Estimates, from a fitted model

Columns: ML-estimated band gap energy [eV]; ML-estimated Debye temperature [K]; ML-estimated coefficient of thermal conductivity [W/m·K]
FeLiS2 is 1.19, 290, 7.7
RbBiP4C4S4 is 2.24, 180, 1.7
CdGe0.9Si0.1As2 is 0.71, 250, 3.4
Sr1.6Mg0.4SmTaO6 is 4.46, 430, 1.9
Ag3Ho3Rb2Sb2Se10 is 1.47, 190, 0.50
Pnma GeSe4Zn2 is 2.00, 250, 2.3
Cu3GdO12W4 is 1.22, 390, 2.3
Ga1.02In0.98Se3 is 2.13, 200, 1.1
HfS5 is 1.53, 200, 5.1
NaZnN is 1.43, 460, 7.1
CsF7MgZr is 8.62, 320, 1.5
H2O11V4 is 2.03, 430, 2.7
CaCdSb2Zn is 0.40, 220, 1.6
HO4SiTm is 7.14, 500, 3.6
P-42m Cu0.881Ga5.1559Al0.3881Se7.575 is 1.90, 250, 2.6
Sm1.34Ca2.66Bi3 is 0.13, 190, 1.5
Cs2AgBi0.53Sb0.47Br6 is 2.15, 140, 0.33
CsRbP2Se7.25S0.75 is 2.27, 150, 0.55
Ba4Mo2PtS9Se is 1.42, 210, 1.0
Ba3BeK3S10Sc3 is 2.91, 290, 1.4
K0.96Na0.04Zn4P3 is 1.42, 300, 2.3
Ama2 CaGeHgSe4 is 2.28, 190, 0.60
SnTe2Zn is 0.70, 180, 1.4
Al2Se6SnSr is 2.21, 210, 0.64